Surrogate-model predictions

ML-estimated r2SCAN+rVV10 gives Ti₃B₄(001) [Immm] grown on Co₂AlSi₂(112̄0) [P3̄m1] an ideal work of separation of 3.27 J m-2.
ML-estimated r2SCAN+rVV10 gives Sr₃SiO(100) [Pnma] grown on CuI(110) [F4̄3m] an ideal work of separation of 0.57 J m-2.
ML-estimated r2SCAN+rVV10 gives Ca₂Si(001) [Pnma] grown on RbYS₂(112̄0) [R3̄m] an ideal work of separation of 0.74 J m-2.
ML-estimated r2SCAN+rVV10 predicts that FeNi₃(111) [Pm3̄m] grown on TaGe₂(0001) [P6₂22] has an ideal work of separation of 3.87 J m-2.
ML-estimated r2SCAN+rVV10 predicts that Nb₃Sn(110) [Pm3̄n] grown on SiGe(110) [F4̄3m] (remark: this method failed a lab check: work of separation) has an ideal work of separation of 4.35 J m-2.
ML-estimated r2SCAN+rVV10 gives NbN(100) [Fm3̄m] grown on RuAl(111) [Pm3̄m] an ideal work of separation of 3.73 J m-2.
ML-estimated r2SCAN+rVV10 gives Ca₂Al₂O₅(010) [Ima2] grown on AlN(112̄0) [P6₃mc] an ideal work of separation of 2.64 J m-2.
ML-estimated r2SCAN+rVV10 predicts that TaGe₂(0001) [P6₂22] grown on ThSe(100) [Fm3̄m] has an ideal work of separation of 2.01 J m-2.
ML-estimated r2SCAN+rVV10 predicts that PtSi(011) [Pnma] grown on ZnAl₂Se₄(100) [I4̄] (remark: this method failed a lab check: work of separation) has an ideal work of separation of 0.71 J m-2.
ML-estimated r2SCAN+rVV10 gives Hf₂S(0001) [P6₃/mmc] grown on TiRu(110) [Pm3̄m] an ideal work of separation of 4.38 J m-2.
ML-estimated r2SCAN+rVV10 predicts that P63/mmc Ho(0001) on Cmce BaSiN2(010) (remark: this method failed a lab check: work of separation) has an ideal work of separation of 1.02 J m-2.
ML-estimated r2SCAN+rVV10 gives P63/mmc BN(0001) on Fm-3m CdF2(111) an ideal work of separation of 0.34 J m-2.